Crystal	Symmetry	Theory	Real part of the relative permittivity at 633 nm
ZrTi3Sn2C2	P3m1	ML-r2SCAN	5.3
TaFePd	Amm2	ML-r2SCAN	0.7